Estimated by a model fitted to DFT

orthorhombic Rb2PtS2 (001) on a B1 CdO (100) substrate | ML-r2SCAN+rVV10 | work of separation 0.42 J/m²
hexagonal Co (10-11) on a trigonal CaMg2Bi2 (0001) substrate | ML-r2SCAN+rVV10 (remark: this method failed a lab check: work of separation) | work of separation 1.64 J/m²
B2 YbIn (111) on a cubic K2O (110) substrate | ML-r2SCAN+rVV10 (remark: this method failed a lab check: work of separation) | work of separation 1.28 J/m²
orthorhombic CuSe2 (101) on a tetragonal AgGaSe2 (101) substrate | ML-r2SCAN+rVV10 (remark: this method failed a lab check: work of separation) | work of separation 0.38 J/m²